Surrogate-model predictions

When a Ti-on-Al substitution paired with a Re-on-Al substitution (Ti_Al–Re_Al) in θ-Al2O3 is calculated with surrogate HSE06 (remark: shallow levels aren't counted), the transition level above valence band (0/-1) is 5.35 eV.